crystal	method	remark	n-SBH [eV]
K deposited on 6H-SiC (0001)	ML-r²SCAN with HSE06 band edges	this method failed a lab check	0.68
TiAl₂ deposited on O-terminated diamond (001)	ML-r²SCAN with HSE06 band edges	this method failed a lab check	3.00
La₃Se₄ deposited on SiGe (110)	ML-r²SCAN with HSE06 band edges	this method failed a lab check	0.57
LaFe2 on Si(001)	ML-r²SCAN with HSE06 band edges	this method failed a lab check	0.28
ErAs on In2AsP(110)	ML-r²SCAN with HSE06 band edges	this method failed a lab check; 4f levels left out	0.00
PtIn₂ deposited on Ga₂AsP (001)	ML-r²SCAN with HSE06 band edges	this method failed a lab check	1.26
Ca2N on InAlAs2(001)	ML-r²SCAN with HSE06 band edges	this method failed a lab check	0.26
HfGa₃ deposited on H-terminated diamond (110)	ML-r²SCAN with HSE06 band edges	this method failed a lab check	4.91
PdSn₄ deposited on CdSe (0001̄)	ML-r²SCAN with HSE06 band edges	this method failed a lab check	0.01
PtGe₂ deposited on AlN (0001̄)	ML-r²SCAN with HSE06 band edges	this method failed a lab check	2.84
Nb₃Au₂ deposited on H-terminated diamond (111)	ML-r²SCAN with HSE06 band edges	this method failed a lab check	4.77
InP3 on AlN(0001)	ML-r²SCAN with HSE06 band edges	this method failed a lab check	2.23
TaNi₂Ga deposited on Ge (111)	ML-r²SCAN with HSE06 band edges	this method failed a lab check	0.54
Sc₂Pt deposited on BP (110)	ML-r²SCAN with HSE06 band edges	this method failed a lab check	1.22
ScNi2Ga on c-BN(001)	ML-r²SCAN with HSE06 band edges	this method failed a lab check	3.07
Co₂Si deposited on Si (111), with segregated F	ML-r²SCAN with HSE06 band edges	this method failed a lab check	0.56
Y₅Si₃ deposited on AlGaSb₂ (001)	ML-r²SCAN with HSE06 band edges	this method failed a lab check	0.22
FeNi deposited on Ge (110)	ML-r²SCAN with HSE06 band edges	this method failed a lab check	0.52
RhTe deposited on GaN (0001̄)	ML-r²SCAN with HSE06 band edges	this method failed a lab check	1.90
Ta₂AlC deposited on Si (110), with segregated S	ML-r²SCAN with HSE06 band edges	this method failed a lab check	0.19
YSn₃ deposited on N-terminated diamond (111)	ML-r²SCAN with HSE06 band edges	this method failed a lab check	0.93
IrSn deposited on GaAs (001)	ML-r²SCAN with HSE06 band edges	this method failed a lab check	0.71
VSi₂ deposited on AlN (0001̄)	ML-r²SCAN with HSE06 band edges	this method failed a lab check	1.93
RhBi deposited on β-Ga₂O₃ (010)	ML-r²SCAN with HSE06 band edges	this method failed a lab check	1.02